Learned estimates of DFT results for materials that may not exist (not first-principles results):

Within ML-r²SCAN+rVV10, ScCoPdIn in No. 129 is found to have a G of 62 GPa.
Sr$_{4}$V$_{2}$Cd$_{2}$CoN$_{4}$ in No. 160 was studied in ML-DFT-r2SCAN, where its G equals 36.3 GPa.
DyFeGe3MoRh2 in F-43m was studied in ML-DFT-r2SCAN, where its G equals 57 GPa.
Within ML-DFT-r2SCAN, NaLiSeO4 in P1 is found to have a G of 17.5 GPa.
Within ML-DFT-r2SCAN, ZnGa$_{4}$As$_{4}$S in No. 44 is found to have a G of 44.7 GPa.
CaSc$_{4}$B$_{4}$ON$_{2}$ in No. 156 was studied in ML-DFT-r2SCAN, where its G equals 150 GPa.
Within ML-r²SCAN+rVV10, C$_{18}$H$_{17}$ClFNOS in No. 4 is found to have a G of 4.61 GPa.
Lu$_{2}$AtCl$_{5}$ in No. 5 was studied in ML-DFT-r2SCAN, where its G equals 4.68 GPa.
NbVFeRuC$_{3}$ in No. 8 was studied in ML-DFT-r2SCAN, where its G equals 124 GPa.
Ge$_{8}$TeSe$_{7}$S$_{8}$ in No. 1 was studied in ML-r²SCAN+D4, where its G equals 11.9 GPa.
Within ML-r²SCAN+rVV10, HfCdAs$_{2}$ in No. 122 is found to have a G of 13.3 GPa.
ZnSiBiSb in No. 160 was studied in ML-DFT-PBEsol, where its G equals 18.9 GPa.